Estimates for ideal, clean interfaces

Formula  Theory  Remark  Work of separation [J m-2]
Fdd2 Y3Ge5(010)/Pmmn RuB2(001) interface  surrogate r²SCAN+rVV10  -  3.23
Cmc21 BaZnF4(110) on R-3m RbTbSe2(0001)  surrogate r²SCAN+rVV10  -  0.54
I4/mmm La2BiO2(101)/Fm-3m Ni(100) interface  surrogate r²SCAN+rVV10  -  2.2
I4/mmm TiAl3(001)/Pnma CaZrO3(100) interface  surrogate r²SCAN+rVV10  this method failed a lab check: work of separation  1.75
Cmcm Fe3Al2Si4(001) on P21/m TaSe3(10-1)  surrogate r²SCAN+rVV10  -  1.48
Pnma Co2Si(001)/P63/mmc Re(0001) interface  surrogate r²SCAN+rVV10  -  4.95
P63/mmc Zn(0001) on I41/amd YSi2(103)  surrogate r²SCAN+rVV10  -  1.17
P63/mmc Ti2InN(0001)/P-3m1 CaZn2P2(0001) interface  surrogate r²SCAN+rVV10  this method failed a lab check: work of separation  2.89
Im-3m Mo(110) on R-3 SbI3(0001)  surrogate r²SCAN+rVV10  this method failed a lab check: work of separation  1.72
Sr(001) on NbB(010) (CrB structure)  surrogate r²SCAN+rVV10  this method has passed no lab check, and failed one on pairs that react  1.55
Im-3m Nb(110)/F-43m LiAlSi(100) interface  surrogate r²SCAN+rVV10  this method failed a lab check: work of separation  3.13
Pnma TiSi(210) on Pnma Mg2SiO4(010)  surrogate r²SCAN+rVV10  this method failed a lab check: work of separation  1.54
C2/m Ni3Sn4(100)/P4/nmm BaZrN2(001) interface  surrogate r²SCAN+rVV10  this method failed a lab check: work of separation  1.96
R-3m CdCN2(01-12)/P-31m CaSb2O6(10-12) interface  surrogate r²SCAN+rVV10  -  0.92
Fm-3m LiI(100)/P213 FeSi(100) interface  surrogate r²SCAN+rVV10  -  0.93
P-421c Pd4Se(001) on Ibam Ba2ZnBi2(010)  surrogate r²SCAN+rVV10  this method failed a lab check: work of separation  2.09